Source of all values: a machine-learned model estimating the named method's output, not calculations or measurements. Some random noise has been added.

Within the ML-predicted HSE06 hybrid DFT approximation, the binding energy (positive if they attract) (between neutral defects) for a defect pair of a substitutional S impurity and a substitutional Ni impurity in Si (elemental silicon) takes the value about 2.1 eV.
If ML-predicted HSE06 hybrid DFT is used for the dopant-decorated vacancy C2BiV in diamond cubic silicon, the resulting total binding energy (energy released on assembling the neutral cluster from isolated neutral defects) is 3.2 eV.
ML-predicted HSE06 hybrid DFT predicts the binding energy (neutral pair from neutral constituents, energy released on pairing) for C on N's site next to Nb on B's site in BN (F-43m) to be 4.8 eV.
System: the Fe interstitial at the Si(001) face beneath a layer of Sc0.9Hf0.1O1.55 (remark: an idealized interface; a learned potential made the glass); functional: ML-predicted r2SCAN meta-GGA; segregation energy (minimum dopant energy over interface sites minus its energy within the semiconductor): 0.0 eV.
When the complex formed by the Zr vacancy and substitutional Al on the Zr site (V_Zr–Al_Zr) in monoclinic ordered Hf0.5Zr0.5O2 (Pc, ordered alloy) is treated with ML-predicted HSE06 hybrid DFT, the E_bind (neutral pair from neutral constituents, > 0 is attractive) is about 0.5 eV.
This section concerns the N interstitial at the Si(001) face beneath a layer of Ba0.8La0.2O1.1 (remark: an idealized interface; a learned potential made the glass), whose segregation energy in ML-predicted r2SCAN meta-GGA is -3.2 eV.
ML-predicted HSE06 hybrid DFT binding energy for neutral defects (isolated defects minus complex) for a complex of an interstitial B atom and an interstitial Na atom in monoclinic Ga2O3: 0.1 eV.
For an extra Cu atom between lattice sites bound to a vacancy decorated with one As on adjacent substitutional sites in diamond cubic silicon (No. 227), ML-predicted HSE06 hybrid DFT gives the sequential binding energy (energy with which the preformed neutral cluster holds one further neutral interstitial) as about 3.9 eV.
